Predictions of a model fitted to DFT (not simulated directly)

At the ML-r²SCAN level, indium copper vanadium oxide (InCuV2O8) (space group I-4) shows a mean electron effective mass of 7.1 electron masses.
According to ML-r2SCAN+rVV10, the Al4C3(0001)/AlO2H(100) interface (remark: this method failed a lab check) has a work of separation of 0.58 J/m².
At the ML-r²SCAN level, intermetallic La5Al9 (space group R-3m) shows a bulk modulus of 64 GPa.
At the ML-DD-RSH-CAM level, an As monovacancy (V(As)) in As2BaSi (space group I-42d) (remark: further charges may be stable) shows a transition level above valence band (+1/0) of 0.56 eV.
According to ML-r²SCAN, Ga2In6NO (space group Fm-3m) has a plasma frequency of 5.03 eV.
At the ML-HSE level, AlBCaO4 (space group P-43m) shows an electronic permittivity of 2.27.
At the ML-r2SCAN+rVV10 level, lead bismuth telluride (Pb3Bi2Te6) (space group P3_112) (remark: without LO-TO splitting) shows a highest zone-center phonon frequency of 130 cm⁻¹.
According to ML-r²SCAN, Be3Ru on amorphous Al2O3 (remark: a learned potential made the glass; this method failed a lab check) has an effective work function of 3.73 eV.
According to ML-r2SCAN+U, the (310) surface of Zn2MnF6 (space group C2/m) (from the bulk band edges) has an ionization potential of 6.95 eV.
According to an ML model of a learned potential, amorphous Si45Al29Mg26 oxide has a density of 2.56 g/cm³.
According to ML-r²SCAN, intermetallic Ba3Mg2 (10-11) (space group R-3) has a surface energy of 0.40 J/m².
At the ML-r²SCAN level, lanthanum titanium germanide (La3Ti3Ge) (space group Imm2) shows a plasma frequency of 1.75 eV.
According to ML-r²SCAN, intermetallic Y5Sc5Mn8Os12 (31-2) (space group C2/m) has a surface energy of 2.02 J/m².
At the ML-r2SCAN+rVV10 with HSE06 band edges level, the In2O3(100)/Bi2MgO6(100) interface shows a valence offset (film less substrate) of 0.22 eV.
According to ML-r2SCAN with HSE06's shift, melt-quenched amorphous Hf0.63Ti0.24Y0.13O1.935 (remark: a learned potential made the glass; this method failed a lab check) has a predicted Tauc gap of 4.36 eV.
According to ML-r2SCAN+rVV10, TeSr2SnS4 (space group Imma) has a hole mass of 0.74 m_e.
According to ML-r²SCAN, Mo-doped Al at 400 K has a free energy of segregation to grain boundaries of -0.36 eV.
At the ML-r²SCAN level, a neutral Ge monovacancy (V(Ge)) in Ca2GeSe4 (space group Pnma) (μ_Ge at the Ge-rich limit) shows a formation energy of 3.70 eV.
At the ML-r²SCAN level, nickel gallium silicide (Ni2GaSi3) (space group Pn-3m) shows a bulk modulus of 161 GPa.
According to ML-r²SCAN, an amorphous SiO2/HfO2 gate stack with 75% Sn–25% Sm oxide dipole layer (remark: a learned potential made the glass; this method failed a lab check; the HfO2 is largely crystalline) has a threshold shift of -0.137 V.
At the ML-r2SCAN with HSE06's shift level, melt-quenched amorphous silicon niobium yttrium oxynitride (Nb/(Si+Nb+Y) = 0.04, Y/(Si+Nb+Y) = 0.03, N/(N+O) = 0.18) (remark: a learned potential made the glass; this method failed a lab check) shows a predicted Tauc gap of 4.41 eV.
At the ML-r2SCAN+rVV10 level, intermetallic SrCdPt2 (space group I4/mmm) shows a shear modulus of 35.6 GPa.
At the ML-r²SCAN level, intermetallic Tm3Al2Co2 (space group Cmmm) shows a bulk modulus of 78 GPa.
According to ML-r²SCAN, a neutral Li monovacancy (V(Li)) in intermetallic BaLi3 (space group P6_3/mmc) (μ_Li at the Li-rich limit) has a formation energy of 0.34 eV.
According to ML-HSE, sodium silver fluoride (Na4AgF5) (space group Immm) has a predicted band gap of 3.76 eV.
According to an ML model of the study of adsorption in HSE06 (starting from r2SCAN+rVV10's structures), intermetallic Ir3PtMgTa3 (011) (space group Pm) has an adsorption energy of S by HSE06 of -2.80 eV.
At the ML-r²SCAN level, strontium tantalum iron nitride (Sr3Ta3FeN10) (space group I4/m) shows a predicted band gap of 0.06 eV.
According to an ML model of the study of a defect (r2SCAN, against HSE06's band edges), a Mn-on-Si substitution (Mn(Si)) in As4MgSi2Zn (space group I-4) (remark: further charges may be stable) has a defect's formation energy in mid-gap, under the growth that favours it of 0.97 eV.
At the ML-r²SCAN level, a single barium impurity atom in Au (space group Fm-3m) shows a heat of solution from its element of -0.27 eV.
According to ML-r2SCAN with hybrid band edges, amorphous Y0.9Zr0.1O0.94N0.4 on GaN (remark: a learned potential made the glass; this method failed a lab check) has an electron barrier of 0.88 eV.
At the ML-DD-RSH-CAM level, a Ga-on-Mg substitution (Ga(Mg)) in magnesium mercury telluride (Mg3HgTe4) (space group P-43m) (remark: further charges may be stable) shows a transition level above valence band (+1/0) of 2.39 eV.
According to ML-r2SCAN+rVV10 with HSE06 band edges, monolayer WSSe (S side down) on Nb2CS2 (remark: this method failed a lab check) has an electron barrier of 1.51 eV.